Estimates, from a fitted model

Table. ML-estimated forbidden gap [eV].
Eu1 Na2 S2 = 2.12
KLa₀.₂Nd₀.₈O₈W₂ = 4.27
RbYSn2S6 = 2.10
Cu₀.₆₅In₀.₁₂₄Ga₀.₄₉₆Ge₀.₃₈₅S₂ (I4̄2d, no. 122) = 2.23
Ca₀.₂Mg₀.₈Br₂ = 6.08
Al2Cu3Si6O18 = 3.86
FeBr2.7Cl0.3 = 1.93
Bi0.46Sb1.54Se2.92S0.08 = 0.98
Y₀.₁₅Ni₀.₈₅Bi₂O₆ = 1.37
In1 Rb1 Te3 Zn1 = 1.75
AgIn₀.₇₉Sn₀.₂₁O₂ = 2.74
GaP₀.₈₃Sb₀.₁₇ = 1.81
Eu₀.₉Dy₀.₁VO₄ = 3.25
Cs₁.₈K₀.₂BiAgBr₆ = 2.15
BaGa₄S₀.₇Se₆.₃ = 2.77
NiAgTeF = 1.04